Within ML-r²SCAN+rVV10, the trigonal Li₂CeN₂ (0001)/cubic Ca₃SnO (110) interface is found to have an interfacial dipole energy of -0.64 eV.
monoclinic Rh₆Cr₅Sb (C2/m) was studied in ML-r²SCAN, where its ρλ product along the best axis equals 15.1 ×10⁻¹⁶ Ω m².
Within ML-r²SCAN with spin–orbit coupling, triclinic ThKRbCl₆ (P1̄) is found to have a valence-band spin splitting Δv of 0.00 meV.
trigonal Sn₂Pd₄Sr₃As₂ (P3̄m1) was studied in ML-r²SCAN, where its wavelength of the reflectance dip equals 512 nm.